Properties predicted by machine learning for known or invented materials.

[ML-PBEsol+SOC] Pd3K2S2 (R-3m): room-temperature resistivity = 63 μΩ-cm
[ML-PBEsol+SOC] hexagonal B2 Hg5 Rh6 (No. 189): room-temperature resistivity = 24.6 μΩ-cm
[ML-r²SCAN] orthorhombic B2 Ge1 Nb8 V1 (No. 47): room-temperature resistivity = 74 μΩ-cm
[ML-PBEsol] Rb7Ba7Ca4O17 (P4/mmm): room-temperature resistivity = 102 μΩ-cm
[ML-r²SCAN] tetragonal Ga1 Pt2 Sn4 (No. 139): room-temperature resistivity = 23.9 μΩ-cm
[ML-PBEsol+SOC] Hf3Pd4In2 (P-3m1): room-temperature resistivity = 120 μΩ-cm
[ML-r²SCAN] tetragonal Mn4 S1 Sr1 (No. 119): room-temperature resistivity = 105 μΩ-cm
[ML-PBEsol] orthorhombic Cu2 Ni4 Ta1 Ti1 Zn4 (No. 65): room-temperature resistivity = 25.5 μΩ-cm
[ML-PBEsol+SOC] Fe2NiSi (P4/nmm): room-temperature resistivity = 16.6 μΩ-cm
[ML-r²SCAN] CuSn4N2O2 (R3): room-temperature resistivity = 57 μΩ-cm
[ML-PBEsol+SOC] triclinic P7 Pd24 Sr7 Th1 (No. 1): room-temperature resistivity = 84 μΩ-cm
[ML-r²SCAN] tetragonal Al2 Ga2 Pr1 (No. 139): room-temperature resistivity = 21.2 μΩ-cm
[ML-r²SCAN] rhombohedral La2 Rh1 Si1 (No. 160): room-temperature resistivity = 111 μΩ-cm
[ML-r²SCAN] trigonal La1 Pt6 S13 Sn3 (No. 164): room-temperature resistivity = 96 μΩ-cm
[ML-r²SCAN] hexagonal Al3 Ga6 Ir2 Sn9 (No. 194): room-temperature resistivity = 69 μΩ-cm
[ML-r²SCAN] orthorhombic Rh2 Te1 (No. 62): room-temperature resistivity = 68 μΩ-cm